Estimated by a model fitted to DFT

At the surrogate HSE06 level, Na on Si's site next to interstitial K in alpha-quartz SiO2 (remark: shallow levels aren't counted) shows a transition level above valence band (-1/-2) of 3.81 eV.
At the ML-predicted HSE06 level, the B_Al substitutional defect next to the Be_i defect in alpha-Al2O3 (remark: shallow levels aren't counted) shows a transition level above valence band (-1/-2) of 7.28 eV.
At the ML-HSE06 level, B on Si's site next to interstitial N in 4H-SiC (space group P63mc) (remark: shallow levels aren't counted) shows a transition level above valence band (0/-1) of 2.06 eV.
According to ML-predicted HSE06, a Cr_i interstitial beside Zr on the Al site in wurtzite AlN (space group P63mc) (remark: shallow levels aren't counted) has a transition level above valence band (+3/+2) of 1.17 eV.
At the surrogate HSE06 level, one Na atom in an interstitial position paired with the P-on-Si substitution at nearest-neighbour distance in SiGe, ordered as zinc blende (the real alloy is random) (remark: shallow levels aren't counted) shows a +2/0 thermodynamic level (from VBM) of 0.82 eV.
According to estimated HSE06, B at a Mg site paired with a Cl atom at an interstitial site in MgO (space group Fm-3m) (remark: shallow levels aren't counted) has a E(+1/0) − E_VBM of 3.4 eV.
According to estimated HSE06, the Mg_Hf-Zn_Si complex in hafnon (HfSiO4) (remark: shallow levels aren't counted) has a (-1/-2) level measured from the valence band maximum of 1.31 eV.
At the estimated HSE06 level, a Cl atom at an interstitial site paired with a N atom at an interstitial site in quartz-type GeO2 (remark: shallow levels aren't counted) shows a location of ε(+2/+1) above the valence band edge of 1.51 eV.
At the ML-predicted HSE06 level, the Ag_Ga-S_N pair in wurtzite GaN (space group P63mc) (remark: shallow levels aren't counted) shows a +1/0 thermodynamic level (from VBM) of 0.43 eV.
According to ML-HSE06, Cl at a site normally held by O in the first coordination shell of the Co interstitial in wurtzite ZnO (remark: shallow levels aren't counted) has a (+3/+2) level measured from the valence band maximum of 0.7 eV.
At the estimated HSE06 level, Ba replacing a Ga atom next to C in place of one Ga atom in β-Ga2O3 (remark: shallow levels aren't counted) shows a ε(+1/0) − E_V of 1.24 eV.
At the ML-predicted HSE level, a pair made of a substitutional vanadium dopant and a substitutional Pd dopant in diamond cubic elemental silicon (space group Fd-3m) (remark: shallow levels aren't counted) shows a transition level above valence band (+1/0) of 0.39 eV.